Formula	Space group	Method	Electronic polarizability volume [Å³ per formula unit]
SrCaAsO	Pc	ML-r²SCAN	14.3
AgLaMo2O8	P1	ML-r²SCAN	21.9
CsLaO2	P6_3/mmc	ML-HSE	9.4
Nd5As2O10Br	C2/m	ML-r²SCAN	36.7
Rb3Si3P3H4Au4	P-3	ML-r²SCAN	50.0
SiHg6Pb2O12	P3_221	ML-r²SCAN	41.6
RbNbTe2	P6_3/mmc	ML-r²SCAN	22.4
Bi3SbS6	R-3	ML-r2SCAN and r2SCAN+rVV10	52.3
IrAsS	P2_13	ML-HSE	9.4
Zn2TiO4	Pbca	ML-r²SCAN	10.5
PrY2NbO7	P-1	ML-HSE	18.4
Sn(SO4)2	C2/m	ML-r2SCAN and r2SCAN+rVV10	12.8
C10H5Cl2NO2	P-1	ML-HSE	22.2
CuAgSn4F24	P-43m	ML-HSE	33.6
KAlGe3O8	P-1	ML-HSE	15.7
RaTi4Cd3N8	P2_12_12	ML-r²SCAN	35.9
Cd2AlO2N	Cmc2_1	ML-HSE	10.6
ThZrN4	Cc	ML-r²SCAN	13.6
RbLiSi10O21	P2/c	ML-r²SCAN	31.4
LaYN3	P1	ML-HSE	12.2
Tm2Al4O9	Pbam	ML-r²SCAN	17.4
silver bismuth disulfide (AgBiS2)	R3m	ML-HSE	17.2
Y3Ac13O24	C2	ML-HSE	81
Lu2GeO5	Cmcm	ML-r²SCAN	11.9
AgAlSiSe4	I-4	ML-r2SCAN and r2SCAN+rVV10	25.7
SrMg3Hf4O12	Pm	ML-r²SCAN	28.4
Cd2TeSe	P3m1	ML-r2SCAN and r2SCAN+rVV10	20.1
Ba2TbRuO6	P2_1/c	ML-HSE	20.2
ZnGe(SO4)3	R3c	ML-r²SCAN	17.5
sodium metagermanate (Na2GeO3)	P321	ML-r²SCAN	6.7
Cs2NaGdGeHF8	P2_1/c	ML-r2SCAN and HSE06	16.3
BaSi5O11	P2_1/c	ML-r²SCAN	18.7